ML-r²SCAN with HSE06 band edges predicts that ZnO(10-10) with a Ni₂B overlayer (remark: this method failed a lab check) has an n-type Schottky barrier of -0.06 eV. ML-r²SCAN with HSE06 band edges predicts that SiGe(100) with a Gd overlayer (remark: this method failed a lab check; 4f levels left out) has an n-type Schottky barrier of 0.26 eV. ML-r²SCAN with HSE06 band edges predicts that Ge(110) with an ErAu overlayer (remark: this method failed a lab check; 4f levels left out) has an n-type Schottky barrier of 0.49 eV. ML-r²SCAN with HSE06 band edges predicts that c-BN(110) with an YGa₆ overlayer (remark: this method failed a lab check) has an n-type Schottky barrier of 2.30 eV. ML-r²SCAN with HSE06 band edges predicts that Si(111) with a CrB overlayer (remark: this method failed a lab check) has an n-type Schottky barrier of 0.56 eV. ML-r²SCAN with HSE06 band edges predicts that InGaAs₂(001) with a Ca₅Si₃ overlayer (remark: this method failed a lab check) has an n-type Schottky barrier of -0.25 eV. ML-r²SCAN with HSE06 band edges predicts that F-terminated diamond(100) with a ZrRu₂ overlayer (remark: this method failed a lab check) has an n-type Schottky barrier of 0.47 eV. ML-r²SCAN with HSE06 band edges predicts that GaAs(100) with a Be₅Au overlayer (remark: this method failed a lab check) has an n-type Schottky barrier of 0.66 eV. ML-r²SCAN with HSE06 band edges gives PdCu on BeTe(001) (remark: this method failed a lab check) an n-type Schottky barrier of 1.96 eV. ML-r²SCAN with HSE06 band edges gives Pt2Sn3 on c-BN(001) (remark: this method failed a lab check) an n-type Schottky barrier of 3.27 eV. ML-r²SCAN with HSE06 band edges predicts that Nb5Si3 on c-BN(001) (remark: this method failed a lab check) has an n-type Schottky barrier of 3.18 eV. ML-r²SCAN with HSE06 band edges predicts that PdCu on ZnS(001) (remark: this method failed a lab check) has an n-type Schottky barrier of 1.61 eV.